{"compound": "Ca8InIrRu8O31", "space_group": "Immm, #71", "method": "ML-r²SCAN", "lead of parallel spins over the best other order [meV per magnetic atom]": -73}
{"compound": "TiTaTe4", "space_group": "C2/m, #12", "method": "ML-r²SCAN+rVV10", "cohesive energy with spin-orbit coupling [eV/atom]": 4.2}
{"compound": "rhombohedral indium monoselenide (0001) deposited on β-TeO3 (11-20)", "method": "ML-r²SCAN+rVV10", "shortest distance across [Å]": 2.5}
{"compound": "BaPdInSn2", "space_group": "I4mm, #107", "method": "ML-r²SCAN", "lowest plasmon [eV]": 11}
{"compound": "V2AsPPt2", "space_group": "Pmmm", "method": "ML-r²SCAN", "hydrostatic bulk modulus [GPa]": 159}
{"compound": "KNa2AsS4", "space_group": "I-42m", "method": "ML-HSE", "predicted least direct gap [eV]": 3.1}
{"compound": "ErMg2Nb2VO10", "space_group": "C2/c, #15", "method": "ML-r²SCAN+U shifted to the HSE06 gap", "birefringence at long wavelengths": 0.09}
{"compound": "ordered Ba2Ge0.5Si0.5S4", "space_group": "Pmc2_1, #26", "method": "ML-r²SCAN + spin-orbit coupling", "r2SCAN gap with the coupling [eV]": 2.9}